- Hg3SeS2 (Fdd2): ML-r2SCAN+rVV10 density of states at the Fermi level 0.0070 per eV per atom
- Sr2CuZn3Ga4 (P-4m2): ML-DFT (r2SCAN) 650 nm reflectance 65.5 %